Properties predicted by machine learning for known or invented materials.

Within ML-DFT-r2SCAN, amorphous germanium-silicon-antimony (29 at.% Ge, 26 at.% Si and 45 at.% Sb) (remark: a learned potential made the glass) is found to have a zero-frequency dielectric constant of 23.8.